Rough figures, taken from calculations and perturbed at random.

For the ZnS1−xTex (x = 0.875)/CdS1−xTex (x = 0.125) interface, (001) orientation, at the in-plane lattice constant of InP, the VBO (ZnS0.125Te0.875 − CdS0.875Te0.125) at the approximate HSE06+SOC level of theory is 0.8 eV.
The approximate HSE06+SOC functional places the VBO (GaAs0.9375Sb0.0625 − Al0.9375Ga0.0625As0.8125Sb0.1875) for the GaAs1−xSbx (x = 0.0625)/Al0.9375Ga0.0625As0.8125Sb0.1875 interface, (001) orientation, at the in-plane lattice constant of GaAs at 0.65 eV.
For the VBO (β-Ga2O3 − β-Al0.5In0.25Ga1.25O3) of the β-Ga2O3/β-Al0.5In0.25Ga1.25O3 interface, (010) orientation, at the in-plane lattice constant of β-Ga2O3 (remark: this method failed a lab check: barrier for holes), approximate dielectric-dependent hybrid+SOC yields about -0.1 eV.
Applied to the InxGa1−xSb (x = 0.0625)/In0.375Al0.625As0.4375Sb0.5625 interface, (001) orientation, at the in-plane lattice constant of GaSb, approximate HSE06+SOC gives the VBO (In0.0625Ga0.9375Sb − In0.375Al0.625As0.4375Sb0.5625) as 0.7 eV.
Approximate HSE06+SOC | the GaSb/InAs1−xSbx (x = 0.3125) interface, (001) orientation, at the in-plane lattice constant of InAs (remark: a layer has next to no gap) | VBO (GaSb − InAs0.6875Sb0.3125) | 0.18 eV
If you need the VBO (ZnSe0.1875Te0.8125 − In0.1875Ga0.8125Sb) for the ZnSe1−xTex (x = 0.8125)/InxGa1−xSb (x = 0.1875) interface, (110) orientation, at the in-plane lattice constant of GaSb, approximate HSE06+SOC gives about -0.58 eV.
The approximate HSE06+SOC value of the VBO (InAs − GaAs0.0625Sb0.9375) for the InAs/GaAs1−xSbx (x = 0.9375) interface, (001) orientation, at the in-plane lattice constant of GaSb is about -0.52 eV.
Using approximate dielectric-dependent hybrid+SOC, we find that the VBO (β-AlGaO3 − β-AlIn0.5Ga0.5O3) for the β-AlGaO3/β-AlInxGa1−xO3 (x = 0.5) interface, (010) orientation, at the in-plane lattice constant of β-Ga2O3 (remark: this method failed a lab check: barrier for holes) is about 0.09 eV.
In approximate HSE06+SOC, the VBO (Al0.8125Ga0.1875As − In0.625Al0.375P) associated with the AlxGa1−xAs (x = 0.8125)/InxAl1−xP (x = 0.625) interface, (001) orientation, at the in-plane lattice constant of In0.625Al0.375P is about 0.29 eV.
Entry for the AlP1−xSbx (x = 0.125)/GaAs interface, (001) orientation, at the in-plane lattice constant of GaAs: approximate HSE06+SOC VBO (AlP0.875Sb0.125 − GaAs) = about -0.2 eV.
For the InxAl1−xAs (x = 0.6875)/InxAl1−xP (x = 0.625) interface, (001) orientation, at the in-plane lattice constant of InP, the approximate HSE06+SOC VBO (In0.6875Al0.3125As − In0.625Al0.375P) is about 0.4 eV.
For Ba0.5Ca0.5Hf0.25Ti0.75O3/CaSnO3 on LSAT(001), the VBO (Ba0.5Ca0.5Hf0.25Ti0.75O3 − CaSnO3) at the approximate dielectric-dependent hybrid+SOC level of theory is 0.83 eV.
Result for Hg0.25Cd0.75Se/Zn0.5Cd0.5Se on GaSb(110), approximate HSE06+SOC level, VBO (Hg0.25Cd0.75Se − Zn0.5Cd0.5Se): about 0.1 eV.
Result for the AlxGa1−xAs (x = 0.5625)/GaAs interface, (001) orientation, at the in-plane lattice constant of GaAs, approximate HSE06+SOC level, VBO (Al0.5625Ga0.4375As − GaAs): -0.49 eV.
